Approximate values: calculated results with some random noise added.

Based on approximate HSE06, the 3D migration barrier for vacancy-assisted diffusion of substitutional Ti on In sites in cubic indium phosphide (F$\bar{4}$3m, No. 216, zinc-blende, charge state -2) is estimated at about 1.67 eV.
The approximate r2SCAN data give the transition level ε(2+/3+) measured from the VBM for Hf on La's site next to a vacancy of O in hexagonal La2O3 (P-3m1) as 3.18 eV.
Note that the approximate r2SCAN (VASP, unrelaxed, k points: 8) Φ$_{Bn}$ shift for As for Ge in plane 4 (site 3, with 1 Ge and 3 Si as neighbours) at a contact of amorphous Ti0.50(Si,Ge)0.50 on Si0.5Ge0.5, sample 2 is -0.33 eV.
If approximate HSE06+SOC is used for the CdTe/HgCdTe (68.75% Hg) interface grown on CdTe(001), the resulting electron barrier from CdTe into Hg$_{0.6875}$Cd$_{0.3125}$Te is -0.73 eV.
The value we adopt for the approximate r2SCAN upper-bound migration barrier for 3D percolation of interstitial Ni diffusion in hexagonal beryllium oxide (P6$_{3}$mc, No. 186, wurtzite, charge state +2, unpaired electrons: 2) is 1.68 eV.
Within approximate HSE06, the transition level ε(7-/5-) measured from the VBM for C on Al's site next to interstitial O in α-Al2O3 (R-3c) (remark: some electrons of C_Al–O_i(-5) may be the host's own; C_Al–O_i(-5) may not be converged; C_Al–O_i(-7) is lower with its parts further apart; the host may rearrange around C_Al–O_i(-7); some electrons of C_Al–O_i(-7) may be the host's own; C_Al–O_i(-7) may not be converged) comes to about 7.92 eV.
If approximate r2SCAN is used for Ta substituting for Sn adjacent to Zn substituting for Sn (Ta$_{\mathrm{Sn}}$–Zn$_{\mathrm{Sn}}$) in rutile tin dioxide, the resulting transition level ε(0/+) measured from the VBM is about -0.43 eV.
For Li substituting for Mg adjacent to Sc substituting for Mg (Li$_{\mathrm{Mg}}$–Sc$_{\mathrm{Mg}}$) in rock salt magnesium oxide (remark: at or just beyond a band edge in HSE06), approximate PBE0 gives the transition level ε(-/0) measured down from the CBM as 0.08 eV.
Using approximate HSE06, we find that the highest saddle-point energy for solute jumps for Sb migration by the vacancy mechanism in AlAs (F-43m, zinc-blende, on As's site, paired with a vacancy of As, charge -1) is 2.1 eV.
Going by approximate r2SCAN+rVV10, the W$_{sep}$ for Cu(111) on In2O3(0001) (corundum structure) (remark: this method failed a lab check: a work of adhesion's change between two substrates) should be 1.1 J/m2.
In this work, the pair binding energy (isolated defects minus complex) for neutral pair from neutral constituents for Ga substituting for Zn adjacent to the O vacancy (Ga$_{\mathrm{Zn}}$–V$_{\mathrm{O}}$) in wurtzite zinc oxide at the approximate HSE06 level is about 0.06 eV.
Going by approximate HSE06, the partition energy in InAs relative to GaSb for InAs on GaSb(001) with Cu incorporated interstitially at the interface (at a coverage of 1.33 × 10¹⁴ atoms cm⁻²) should be -0.1 eV.
The transition level ε(0/+) measured from the VBM for Ca substituting for Al adjacent to Y substituting for Al (Ca$_{\mathrm{Al}}$–Y$_{\mathrm{Al}}$) in corundum (aluminum oxide), according to approximate HSE06, is about 0.41 eV.
The approximate r2SCAN (VASP, relaxed) data give the segregation energy relative to the bulk for the aluminum impurity occupying silicon site 1 in plane 2, surrounded by 4 Si, at an amorphous Ti$_{0.50}$Si$_{0.50}$ contact on silicon (wide sample 6) as about -1.09 eV.
